Estimates for ideal, clean interfaces

According to ML-r2SCAN+rVV10, the R-3 ZnTiO3(0001)/P-3m1 CaMg2As2(0001) interface has an ideal work of separation (W_sep) of 1.5 J/m2.
At the ML-r2SCAN+rVV10 level, I4/m Ti4O5(100) on P63/mmc Cd(0001) shows an ideal work of separation (W_sep) of 1.22 J/m2.
According to ML-r2SCAN+rVV10, the Fd-3m Bi2Ru2O7(100)/Fd-3m Ca2Ta2O7(100) interface (remark: this method failed a lab check: work of separation) has an ideal work of separation (W_sep) of 1.64 J/m2.
According to ML-r2SCAN+rVV10, the P6/mmm YCo5(10-10)/I41/amd Sn(110) interface has an ideal work of separation (W_sep) of 3.14 J/m2.
According to ML-r2SCAN+rVV10, the Im-3m Li(100)/P6/mmm NbB2(10-11) interface has an ideal work of separation (W_sep) of 2.15 J/m2.
At the ML-r2SCAN+rVV10 level, the Pm-3m Sc3InN(100)/P63/mmc Nb4AlC3(0001) interface shows an ideal work of separation (W_sep) of 2.99 J/m2.
According to ML-r2SCAN+rVV10, the Cmcm ZrSi2(010)/P-3m1 TiSe2(0001) interface has an ideal work of separation (W_sep) of 1.86 J/m2.
At the ML-r2SCAN+rVV10 level, the Pnma BaH2(001)/F-43m ZnSe(111)B interface shows an ideal work of separation (W_sep) of 1.51 J/m2.
At the ML-r2SCAN+rVV10 level, the Cmcm CrB(010)/Cmcm YGe3(001) interface shows an ideal work of separation (W_sep) of 3.83 J/m2.
At the ML-r2SCAN+rVV10 level, the Fm-3m LaMg3(111)/Fm-3m Ag(111) interface shows an ideal work of separation (W_sep) of 1.87 J/m2.
At the ML-r2SCAN+rVV10 level, the P-421c Pd4S(100)/F-43m CuCl(110) interface (remark: this method failed a lab check: work of separation) shows an ideal work of separation (W_sep) of 1.25 J/m2.
At the ML-r2SCAN+rVV10 level, the Pnnm NiSb2(010)/Pnma GeSe(001) interface (remark: this method failed a lab check: work of separation) shows an ideal work of separation (W_sep) of 0.53 J/m2.
According to ML-r2SCAN+rVV10, Fm-3m HoAs(100) on I4/mcm Ta2Si(101) has an ideal work of separation (W_sep) of 2.14 J/m2.
According to ML-r2SCAN+rVV10, the Cmcm Fe3Al2Si4(010)/Fm-3m Co(110) interface has an ideal work of separation (W_sep) of 4.41 J/m2.
At the ML-r2SCAN+rVV10 level, the Pnma Ni3B(001)/I4/mcm Mo5Si3(100) interface shows an ideal work of separation (W_sep) of 5.09 J/m2.
According to ML-r2SCAN+rVV10, the R-3m Sb(01-15)/P42/mnm TiO2(100) interface (remark: this method failed a lab check: work of separation) has an ideal work of separation (W_sep) of 0.26 J/m2.
According to ML-r2SCAN+rVV10, Sr(001) on LaGaO3(100) (orthorhombic perovskite structure) (remark: this method failed a lab check: a work of adhesion's change between two substrates) has a separation work of 1.57 J/m2.
According to ML-r2SCAN+rVV10, the I4/mcm Ta2Ni(211)/Pc Ag2ZnSiS4(010) interface (remark: this method failed a lab check: work of separation) has an ideal work of separation (W_sep) of 2.24 J/m2.
According to ML-r2SCAN+rVV10, the F-43m TiNiSn(110)/Pbam PbZrO3(100) interface has an ideal work of separation (W_sep) of 1.32 J/m2.
At the ML-r2SCAN+rVV10 level, the Pm-3m TiIr3(110)/P6/mmm TaB2(10-11) interface shows an ideal work of separation (W_sep) of 4.34 J/m2.
At the ML-r2SCAN+rVV10 level, the Fm-3m Au(111)/F-43m BN(100) interface (remark: this method failed a lab check: work of separation) shows an ideal work of separation (W_sep) of 1.38 J/m2.
At the ML-r2SCAN+rVV10 level, the P4/mmm FePt(101)/P4/nmm Ta2Se(001) interface shows an ideal work of separation (W_sep) of 1.18 J/m2.
At the ML-r2SCAN+rVV10 level, Pm-3m PdCu3(111) on Pm-3m TbHg(111) shows an ideal work of separation (W_sep) of 2.81 J/m2.
According to ML-r2SCAN+rVV10, the Pmmn Cu3Al(100)/Cmcm VB(111) interface has an ideal work of separation (W_sep) of 3.5 J/m2.